Task: estimate the ML-r2SCAN result for a (01-12)-oriented Ca3Ga12FeNi2 surface (P-3m1, no. 164).
Answer: workfunction 3.89 eV

Q: What does ML-r²SCAN+rVV10 give for a (103)-oriented Y2Te surface (Pnma, no. 62)?
A: The workfunction is 3.30 eV.

Task: estimate the ML-r2SCAN result for a (11-20)-oriented Ti5CuP3 surface (P63/mcm, no. 193).
Answer: workfunction 4.02 eV

Q: What does ML-r2SCAN give for the (100) surface of K7ZnF12 (Cmce)?
A: The workfunction is 5.66 eV.

Task: estimate the ML-r²SCAN+rVV10 result for the (001) surface of La3Ga4Ge4 (P2/m).
Answer: workfunction 4.08 eV

Q: What does ML-r²SCAN+rVV10 give for the (0001) surface of Y4Se2Au (R-3m)?
A: The workfunction is 3.50 eV.

Task: estimate the ML-r2SCAN result for a (100)-oriented BeIr2Ga3 surface (Cmmm, no. 65).
Answer: workfunction 4.61 eV

Task: estimate the ML-r2SCAN result for the (111) surface of BaCuIn6 (P4/mmm).
Answer: workfunction 3.76 eV

Task: estimate the ML-r2SCAN result for the (114) surface of Sn3Cu4Ga4 (Immm).
Answer: workfunction 4.36 eV

Task: estimate the ML-r2SCAN result for a (130)-oriented Sc3CuO surface (Imma, no. 74).
Answer: workfunction 3.05 eV

Task: estimate the ML-r2SCAN result for a (20-1)-oriented Ca4Pd3(CN)2C surface (C2/m, no. 12).
Answer: workfunction 3.00 eV

Q: What does ML-r2SCAN give for a (001)-oriented Sr6FeIr2O12 surface (C2/m, no. 12)?
A: The workfunction is 2.66 eV.

Task: estimate the ML-r2SCAN result for a (11-23)-oriented Ta2VAl3 surface (R-3m, no. 166).
Answer: workfunction 4.28 eV

Q: What does ML-r²SCAN+rVV10 give for a (001)-oriented KLaCuTe4 surface (P4/nmm, no. 129)?
A: The workfunction is 2.65 eV.

Task: estimate the ML-r²SCAN+rVV10 result for a (111)-oriented Tc3Pt surface (Pm-3n, no. 223).
Answer: workfunction 4.64 eV

Task: estimate the ML-r2SCAN result for a (100)-oriented NbCuAl2 surface (P4/mmm, no. 123).
Answer: workfunction 4.31 eV